Estimated by a model fitted to DFT

{"compound": "cubic HfO2(110)/antifluorite K2S(110) stack", "method": "surrogate r²SCAN+rVV10", "work of separation [J/m²]": 1.42}
{"compound": "orthorhombic Mo2C(010)/rhombohedral SrSn2As2(0001) stack", "method": "surrogate r²SCAN+rVV10", "work of separation [J/m²]": 1.79}
{"compound": "hexagonal TaS2(0001)/rhombohedral La4Ti3O12(0001) stack", "method": "surrogate r²SCAN+rVV10", "remark": "this method failed a lab check: work of separation", "work of separation [J/m²]": 0.62}
{"compound": "Pnma GeSe(100) on R-3m LaCuO2(01-12)", "method": "surrogate r²SCAN+rVV10", "work of separation [J/m²]": 0.62}
{"compound": "cubic Ir(111)/hexagonal Sm(0001) stack", "method": "surrogate r²SCAN+rVV10", "work of separation [J/m²]": 4.39}
{"compound": "cubic NaCl(110)/monoclinic Cu2SnS3(010) stack", "method": "surrogate r²SCAN+rVV10", "work of separation [J/m²]": 0.64}
{"compound": "hexagonal Ru(0001)/trigonal Ta2C(10-10) stack", "method": "surrogate r²SCAN+rVV10", "work of separation [J/m²]": 5.92}
{"compound": "tetragonal TaP(001)/trigonal SrMg2Sb2(0001) stack", "method": "surrogate r²SCAN+rVV10", "remark": "this method failed a lab check: work of separation", "work of separation [J/m²]": 2.04}